Estimated by a model fitted to DFT

We ran ML-predicted r²SCAN+rVV10 on cubic GaSb (110) covered by tetragonal NbP (101) (remark: this method failed a lab check: work of separation) and found that its work of separation is 1.77 J/m².
When cubic Ir (111) covered by full-Heusler Co2FeAl (111) is calculated with ML-predicted r²SCAN+rVV10, the work of separation is 4.94 J/m².
We ran ML-predicted r²SCAN+rVV10 on cubic GaAs (110) covered by cubic SrN2O6 (110) and found that its work of separation is 0.36 J/m².
We ran ML-predicted r²SCAN+rVV10 on orthorhombic Ru5Si3 (110) covered by face-centered cubic Al (110) and found that its work of separation is 4.27 J/m².